Estimates, from a fitted model

# ML-estimated melting point [K]; ML-estimated ΔH_f [eV/atom]; ML-estimated Debye temperature [kelvins]
C1 Li1 Pt1 (Pnma, orthorhombic): 1300 -0.14 278
Yb₀.₉₂Mg₀.₀₈: 980 -0.06 122
rubidium tin bromide: 600 -1.3 135
Au2 Mg1: 1300 -0.43 188
BeAgF3: 780 -2.6 308
Br7 Hg6: 490 -0.55 105
Ba5 Rh3: 890 -0.25 120
Fe1 In2 O4: 2000 -1.8 408
H2 Sn1: 300 0.20 191
Cs1 Gd1 Se2: 1700 -2.0 195
Ag1 As2 In3 Te2: 1100 -0.28 192
Ga1 Mn4: 1400 -0.15 401
Au1 Pd2: 1600 -0.05 232
Co3Si7: 1600 -0.32 586
Ba2 O9 W3: 1900 -2.6 396
Bi1 H1 Se1: 620 -0.10 157
In₀.₉₅CuZn₀.₀₅O₂ (I4̄2d, tetragonal): 1600 -1.4 350
Ir0.4Rh1.6CoSb: 1500 -0.26 297
Ba1 Se6 (Pm3̄m, cubic): 770 -0.64 162
Br6 Cs3 Ga1: 760 -1.8 111
Br6 Cs3 Pr1: 1000 -2.2 115
Ti₀.₇Mo₀.₃: 1800 -0.08 311
Cl1 Se3 Tl2 Zn1: 750 -0.60 148
Ru3 Sc1: 2100 -0.22 357
Al3 Rh5: 2000 -0.8 422
Ce2 Nb1: 1100 -0.02 162
Nb1 Tc1: 2600 -0.38 436
O9 Sr4 Ta2: 2200 -3.3 371
Mn1 O5 Pb2 (Cmcm, orthorhombic): 1300 -1.4 282
Co2 Cs9 F24 La3: 1000 -3.3 210
Ag1 Hg9 I7 Te6: 710 -0.28 108
F9 Fe2 K2 Rh1: 1100 -2.5 342